# Learned estimates of DFT results for possibly hypothetical materials (not calculations)

We ran ML-r²SCAN on orthorhombic ScRh₆B₂ (Immm) and found that its real permittivity ε′ at 633 nm is -9.
We ran ML-r²SCAN on trigonal W₇Sn₃Cr₃V₁₅ (P3m1) and found that its real permittivity ε′ at 633 nm is 3.
When tetragonal ZnCu₂Pd (P4mm) is calculated with ML-r²SCAN, the real permittivity ε′ at 633 nm is -12.
When monoclinic Cr₈Al₁₂Sr₅ (Cm) is calculated with ML-r²SCAN, the real permittivity ε′ at 633 nm is 1.
When orthorhombic Au₃La₂Ge (Imm2) is calculated with ML-r²SCAN, the real permittivity ε′ at 633 nm is -2.
We ran ML-r²SCAN on orthorhombic Ir₃LuGe₂ (Imma) and found that its real permittivity ε′ at 633 nm is 6.
We ran ML-r²SCAN on trigonal Zn₄Pt₂Rh₃ (P-3m1) and found that its real permittivity ε′ at 633 nm is -5.
We ran ML-r²SCAN on La4CoCu2 (C2/m) and found that its real permittivity ε′ at 633 nm is -6.
We ran ML-r²SCAN on tetragonal AuPt₃La₂Ge₄ (P-4m2) and found that its real permittivity ε′ at 633 nm is -1.
When trigonal Cd₂V₄C₃ (P-3m1) is calculated with ML-r²SCAN, the real permittivity ε′ at 633 nm is -1.
When tetragonal Ni₂ScSi₂ (I4/mmm) is calculated with ML-r²SCAN, the real permittivity ε′ at 633 nm is -2.
We ran ML-r²SCAN on Sr14La7Mg5AlAg21 (Cmmm) and found that its real permittivity ε′ at 633 nm is -7.
We ran ML-r²SCAN on Cu2Ni4Bi4Ir14Ru13 (Cm) and found that its real permittivity ε′ at 633 nm is -8.
When monoclinic InGa₂Sr₂ (C2/c) is calculated with ML-r²SCAN, the real permittivity ε′ at 633 nm is -5.
When Y2Ir (I4/mmm) is calculated with ML-r2SCAN+rVV10, the real permittivity ε′ at 633 nm is -1.
When tetragonal RuRh₄Ba₂Si₃ (P-4m2) is calculated with ML-r²SCAN, the real permittivity ε′ at 633 nm is 0.
We ran ML-r²SCAN on orthorhombic NIrGa₄ (Cmcm) and found that its real permittivity ε′ at 633 nm is 4.
We ran ML-r²SCAN on tetragonal ZnCd₂CuS₄ (I-42m) and found that its real permittivity ε′ at 633 nm is 3.
When monoclinic CuNd₄SbSe₂ (P2/m) is calculated with ML-r²SCAN, the real permittivity ε′ at 633 nm is 3.
We ran ML-r²SCAN on orthorhombic Ga₅Co₂Ca (Immm) and found that its real permittivity ε′ at 633 nm is -2.
We ran ML-r²SCAN on orthorhombic SiNiSn₂B₄Mo₉Rh₄ (Fmmm) and found that its real permittivity ε′ at 633 nm is 1.
We ran ML-r²SCAN on orthorhombic Sn₂Hf (Fddd) and found that its real permittivity ε′ at 633 nm is 2.
When Zr2Ti2In (Cmmm) is calculated with ML-r²SCAN, the real permittivity ε′ at 633 nm is 0.
We ran ML-r²SCAN on orthorhombic TiP₃W₇ (Pnma) and found that its real permittivity ε′ at 633 nm is 3.
When monoclinic RhNi₂S₆ (C2/m) is calculated with ML-r2SCAN+rVV10, the real permittivity ε′ at 633 nm is 3.
We ran ML-r²SCAN on orthorhombic Ga₂PtSn (Cmcm) and found that its real permittivity ε′ at 633 nm is -9.
When Y6RuIn2 (P-62m) is calculated with ML-r²SCAN, the real permittivity ε′ at 633 nm is 0.
When Sr6Mg2ZnAg12Sn9 (P-3m1) is calculated with ML-r²SCAN, the real permittivity ε′ at 633 nm is -2.
When tetragonal Bi₂H₂ScO₄Se₂ (I4/mmm) is calculated with ML-r2SCAN+rVV10, the real permittivity ε′ at 633 nm is 8.
We ran ML-r²SCAN on monoclinic PdY₈La₃ (P2/c) and found that its real permittivity ε′ at 633 nm is -5.
When orthorhombic ordered Hf₀.₅Ti₀.₅Mo₇ (Cmmm) is calculated with ML-r²SCAN, the real permittivity ε′ at 633 nm is -3.
We ran ML-r²SCAN on rhombohedral Te₂AuSi₄ (R-3m) and found that its real permittivity ε′ at 633 nm is 7.